a-Ge40Sb14Te25Se21 / an ML model of a learned potential / mass density (ρ) 5.23 g/cm³
a-Si12As30Sb12Se46 / an ML model of a learned potential / mass density (ρ) 4.16 g/cm³
a-Sn0.76Ta0.24O1.127N0.662 / an ML model of a learned potential / mass density (ρ) 5.82 g/cm³
amorphous As20Ga22Te51Se7 / an ML model of a learned potential / mass density (ρ) 5.15 g/cm³
a-Si0.84Al0.1Sc0.06O0.96N0.64 / an ML model of a learned potential / mass density (ρ) 2.72 g/cm³
amorphous As35Se46Te19 / an ML model of a learned potential / mass density (ρ) 4.59 g/cm³
amorphous Si57Ta37Sc6 oxynitride with 14% N / an ML model of a learned potential / mass density (ρ) 4.34 g/cm³
a-Sc10Si5Te16Se69 / an ML model of a learned potential / mass density (ρ) 4.27 g/cm³
amorphous Al74Si16Ti10 oxide / an ML model of a learned potential / mass density (ρ) 2.89 g/cm³
amorphous 76.9SrO·18.3Ga2O3·4.7TiO2 / an ML model of a learned potential / mass density (ρ) 4.33 g/cm³
a-Si<sub>0.89</sub>Mg<sub>0.11</sub>O<sub>1.03</sub>N<sub>0.58</sub> / an ML model of a learned potential / mass density (ρ) 2.63 g/cm³
a-Ge33Si27Te16Se24 / an ML model of a learned potential / mass density (ρ) 4.26 g/cm³
amorphous Sb27Ga3Se70 / an ML model of a learned potential / mass density (ρ) 5.05 g/cm³
amorphous Ge52Te42Se6 / an ML model of a learned potential / mass density (ρ) 5.29 g/cm³
amorphous 53.9La2O3·20Al2O3·26.1SiO2 / an ML model of a learned potential / mass density (ρ) 5.12 g/cm³
amorphous Te17Ga11S72 / an ML model of a learned potential / mass density (ρ) 3.18 g/cm³
amorphous As49Al42Sc9 oxynitride with 33% N / an ML model of a learned potential / mass density (ρ) 3.79 g/cm³
a-Si0.9Ti0.07Y0.03O1.186N0.533 / an ML model of a learned potential / mass density (ρ) 2.66 g/cm³
amorphous 69.3SiO2·15.7Ta2O5·15Y2O3 / an ML model of a learned potential / mass density (ρ) 4.23 g/cm³
a-Ge8As14Te78 / an ML model of a learned potential / mass density (ρ) 5.52 g/cm³
a-Sr0.5Si0.31Mg0.19O0.937N0.249 / an ML model of a learned potential / mass density (ρ) 3.80 g/cm³
amorphous 40.2Y2O3·20.5Al2O3·29.1SiO2·10.3La2O3 / an ML model of a learned potential / mass density (ρ) 4.46 g/cm³
amorphous 36Al2O3·52.9SiO2·11La2O3 / an ML model of a learned potential / mass density (ρ) 3.24 g/cm³
a-Si0.73Sc0.27O1.624N0.161 / an ML model of a learned potential / mass density (ρ) 2.63 g/cm³
a-Si0.79Ta0.1Mg0.11O1.248N0.461 / an ML model of a learned potential / mass density (ρ) 3.19 g/cm³
amorphous Ge32S12Se56 / an ML model of a learned potential / mass density (ρ) 3.76 g/cm³
amorphous Se53Al33La14 oxide / an ML model of a learned potential / mass density (ρ) 3.78 g/cm³
amorphous Ge10Se83Te7 / an ML model of a learned potential / mass density (ρ) 4.19 g/cm³
amorphous 61.2SiO2·36.7SrO·2Al2O3 / an ML model of a learned potential / mass density (ρ) 3.18 g/cm³
amorphous Ge48Sr37La15 oxynitride with 24% N / an ML model of a learned potential / mass density (ρ) 4.57 g/cm³
a-Ga11Ge15Te74 / an ML model of a learned potential / mass density (ρ) 5.36 g/cm³
amorphous 46.6MgO·47.6SiO2·3.7Ta2O5·2.1Y2O3 / an ML model of a learned potential / mass density (ρ) 3.25 g/cm³